Estimated by a model fitted to DFT

- I-43m Li3NbO4(100) on P42/ncm AuI(001): ML-estimated r2SCAN+rVV10 ideal work of separation 0.27 J m-2
- Fm-3m K2Te(111) on I-42m Zr3GeO8(101): ML-estimated r2SCAN+rVV10 ideal work of separation 1.08 J m-2
- Al (100) on top of NaCl (110): ML-estimated r2SCAN+rVV10 (remark: this method failed a lab check: work of separation) ideal work of separation 0.31 J m-2
- Pm-3m PrCd(100) on Fm-3m NiSi2(110): ML-estimated r2SCAN+rVV10 ideal work of separation 2.71 J m-2